ML-r2SCAN meta-GGA predicts that a (010)-oriented surface of Nb₆Cl₁₃F [#41] has an ionization energy of 5.33 eV.
ML-r2SCAN meta-GGA predicts that the (0001) surface of Rb2PtF6 [P-3m1] has an ionization energy of 6.33 eV.
ML-r2SCAN+rVV10 gives a (110)-oriented surface of TaRbSeS₂ [#12] an ionization energy of 5.06 eV.
ML-r2SCAN+rVV10 gives a (105)-oriented surface of K₃BrCl₂ [#71] an ionization energy of 6.18 eV.
ML-r2SCAN meta-GGA predicts that the (101) surface of RbBi3O5 [Pnma] has an ionization energy of 4.57 eV.
ML-r2SCAN meta-GGA predicts that a (100)-oriented surface of Ac₂Ra₂O₅ [#64] has an ionization energy of 2.96 eV.
ML-r2SCAN meta-GGA predicts that the (30-1) surface of BaCd(CO3)2 [P21/m] has an ionization energy of 6.00 eV.
ML-r2SCAN+U predicts that the (11-2) surface of La2MgVO6 [P21/c] has an ionization energy of 4.55 eV.
ML-r2SCAN meta-GGA predicts that a (100)-oriented surface of enargite Cu₃AsS₄ has an ionization energy of 5.20 eV.
ML-r2SCAN+rVV10 gives a (0001)-oriented surface of Au₃CsS₂ [#164] an ionization energy of 3.91 eV.
ML-r2SCAN meta-GGA gives the (100) surface of C14H13N3O [P21] an ionization energy of 5.12 eV.
ML-r2SCAN+rVV10 predicts that the (001) surface of BaTl2SnSe4 [I222] has an ionization energy of 5.32 eV.